Output of a DFT surrogate for real and hypothetical materials (not calculations).

[ML-r2SCAN meta-GGA] Ti8Pt3Hg (P4/mmm): Young's modulus E = 179 GPa
[ML-r2SCAN meta-GGA] Co15Sc4Si (C2/m): intensity reflection coefficient at 550 nm = 58 %
[ML-r2SCAN+rVV10 and r2SCAN] HgCdTe2 (I-42m): max. coupling kt² = 0.1 %
[ML-r2SCAN+rVV10] Nb3VCo3BiSe8 (P-4m2): SOC-corrected cohesive energy = 4.6 eV/atom
[ML-r2SCAN meta-GGA] Y2Mg8Ga2Cu5 (Immm): absorption cross section per particle volume (C_abs/V) for a small sphere immersed in water, 700 to 1350 nm = 3.9 μm²/μm³
[ML-r2SCAN meta-GGA] Hf2Fe6Ni3Ag (P4/mmm): plasmonic figure of merit −ε′/ε″ at 633 nm = 0.2
[ML-r2SCAN meta-GGA] Zr4Sc2Si4IrPdAu2 (P4/mmm): Young's modulus E = 182 GPa
[ML-r2SCAN meta-GGA] Ca5AuMg4 (P4/mmm): absorption cross section per particle volume (C_abs/V) for a small sphere immersed in water, 400 to 700 nm = 36 μm²/μm³